Estimates for ideal, clean interfaces

Calculations on the Ni<sub>3</sub>Sn<sub>4</sub>(001) [C2/m]/Ca<sub>4</sub>Al<sub>6</sub>O<sub>13</sub>(100) [I-43m] interface with ML-r²SCAN+rVV10 (remark: this method failed a lab check: work of separation) yield a work of separation of 0.58 J/m².
With ML-r²SCAN+rVV10, we obtain for I41/amd Sn(100) on R-3m Cs2O(10-14) (remark: this method failed a lab check: work of separation) a work of separation of 0.46 J/m².
With ML-r²SCAN+rVV10, we obtain for Zr(0001) on Al2SiO5(001) (andalusite structure) (remark: this method failed a lab check: a work of adhesion's change between two substrates) a work of separation of 2.02 J/m².
With ML-r²SCAN+rVV10, we obtain for the Co(0001) [P6<sub>3</sub>/mmc]/ScSb(100) [Fm-3m] interface a work of separation of 2.31 J/m².
Calculations on P63/mcm Hf5Si3(0001) on Pnma ZrGe(001) with ML-r²SCAN+rVV10 yield a work of separation of 3.25 J/m².
Calculations on the NbN(10-12) [P-6m2]/BaPd(010) [Cmcm] interface with ML-r²SCAN+rVV10 yield a work of separation of 1.99 J/m².
With ML-r²SCAN+rVV10, we obtain for the MoB(001) [I4<sub>1</sub>/amd]/MgAl<sub>2</sub>C<sub>2</sub>(10-11) [P-3m1] interface (remark: this method failed a lab check: work of separation) a work of separation of 1.54 J/m².
Calculations on the W(110) [Im-3m]/ThN(100) [Fm-3m] interface with ML-r²SCAN+rVV10 yield a work of separation of 2.71 J/m².